{"compound": "BaAg2SnSe4", "space_group": "P3121", "method": "ML-r²SCAN", "largest longitudinal e [C/m²]": 0.12}
{"compound": "BaGa4O7", "space_group": "Pmn2_1, orthorhombic", "method": "ML-r²SCAN", "largest longitudinal e [C/m²]": 1.85}
{"compound": "Mg2HgSe3", "space_group": "Cc, monoclinic", "method": "ML-r2SCAN+rVV10 and r2SCAN", "largest longitudinal e [C/m²]": 0.31}
{"compound": "Ag2La2Se3S", "space_group": "C2", "method": "ML-r²SCAN", "largest longitudinal e [C/m²]": 0.26}
{"compound": "Ga2GeS", "space_group": "I-42d", "method": "ML-r²SCAN", "largest longitudinal e [C/m²]": 0.51}
{"compound": "Sr6Ni5O15", "space_group": "R32", "method": "ML-PBEsol+U", "largest longitudinal e [C/m²]": 0.17}
{"compound": "YTlTeSe", "space_group": "P2_1, monoclinic", "method": "ML-r2SCAN+rVV10 and r2SCAN", "largest longitudinal e [C/m²]": 0.32}
{"compound": "Li6MnS4", "space_group": "P6_3mc, hexagonal", "method": "ML-r2SCAN and HSE06", "largest longitudinal e [C/m²]": 0.35}
{"compound": "IrAsP", "space_group": "P213", "method": "ML-r²SCAN", "largest longitudinal e [C/m²]": 0.11}
{"compound": "BaSrMn2O6", "space_group": "P31m, trigonal", "method": "ML-r²SCAN", "largest longitudinal e [C/m²]": 0.65}
{"compound": "Al2MnGe2O7", "space_group": "P-421m", "method": "ML-r2SCAN+U and HSE06", "largest longitudinal e [C/m²]": 0.13}
{"compound": "Fr4Cu3F10", "space_group": "C2", "method": "ML-r2SCAN and HSE06", "largest longitudinal e [C/m²]": 0.08}
{"compound": "LiTlHTaO3", "space_group": "C2, monoclinic", "method": "ML-r2SCAN+rVV10 and r2SCAN", "largest longitudinal e [C/m²]": 0.58}
{"compound": "KLaSc2Te3Se2", "space_group": "Pc", "method": "ML-r2SCAN+rVV10 and r2SCAN", "largest longitudinal e [C/m²]": 0.27}
{"compound": "Rb2Se2S", "space_group": "Cmc2_1, orthorhombic", "method": "ML-r2SCAN+rVV10 and r2SCAN", "largest longitudinal e [C/m²]": 0.18}
{"compound": "Ba2ZnSbP", "space_group": "C2, monoclinic", "method": "ML-r2SCAN+rVV10 and r2SCAN", "largest longitudinal e [C/m²]": 0.19}
{"compound": "AgGa5Se8", "space_group": "P-42m", "method": "ML-r2SCAN+rVV10 and r2SCAN", "largest longitudinal e [C/m²]": 0.11}
{"compound": "LaGdO2(CN2)", "space_group": "P3m1", "method": "ML-r²SCAN", "largest longitudinal e [C/m²]": 0.16}
{"compound": "LiMg2InS4", "space_group": "I-42m, tetragonal", "method": "ML-r²SCAN", "largest longitudinal e [C/m²]": 0.31}
{"compound": "MgZnGe2As4", "space_group": "I-4, tetragonal", "method": "ML-r2SCAN+rVV10 and r2SCAN", "largest longitudinal e [C/m²]": 0.05}
{"compound": "InGeSiAs", "space_group": "Cc, monoclinic", "method": "ML-r2SCAN+rVV10 and r2SCAN", "largest longitudinal e [C/m²]": 0.12}
{"compound": "CaMnZnP2", "space_group": "P3m1, trigonal", "method": "ML-r2SCAN+rVV10 and r2SCAN", "largest longitudinal e [C/m²]": 0.51}
{"compound": "AgInGeSe4", "space_group": "I-4, tetragonal", "method": "ML-r2SCAN+rVV10 and r2SCAN", "largest longitudinal e [C/m²]": 0.23}
{"compound": "MgZn2SeS2", "space_group": "P3m1, trigonal", "method": "ML-r2SCAN+rVV10 and r2SCAN", "largest longitudinal e [C/m²]": 0.27}
{"compound": "BaAs2SF16", "space_group": "C2, monoclinic", "method": "ML-r2SCAN+rVV10 and r2SCAN", "largest longitudinal e [C/m²]": 0.20}
{"compound": "CrMoTaO6", "space_group": "P42nm", "method": "ML-r2SCAN+U and HSE06", "largest longitudinal e [C/m²]": 0.43}
{"compound": "Cs2TlSbO4", "space_group": "Cmc2_1, orthorhombic", "method": "ML-r²SCAN", "largest longitudinal e [C/m²]": 0.20}
{"compound": "sodium thioarsenite (Na3AsS3)", "space_group": "P2_13, cubic", "method": "ML-r²SCAN", "largest longitudinal e [C/m²]": 0.09}
{"compound": "SrB5O7F3", "space_group": "Cmc2_1, orthorhombic", "method": "ML-r²SCAN", "largest longitudinal e [C/m²]": 0.40}
{"compound": "RaSi7P10", "space_group": "P1, triclinic", "method": "ML-r2SCAN+rVV10 and r2SCAN", "largest longitudinal e [C/m²]": 0.26}
{"compound": "Ba5Ga4Se10", "space_group": "Fmm2, orthorhombic", "method": "ML-r2SCAN+rVV10 and r2SCAN", "largest longitudinal e [C/m²]": 0.56}